Surrogate-model predictions for possibly hypothetical materials:

## VSi2 on diamond(111)
ML-r2SCAN with HSE06 band edges results
remark: this method failed a lab check
n-type Schottky barrier: 4.13 eV

## Sc5Si3/β-Ga2O3(001) metal-semiconductor junction
ML-r2SCAN with HSE06 band edges results
remark: this method failed a lab check
n-type Schottky barrier: -0.11 eV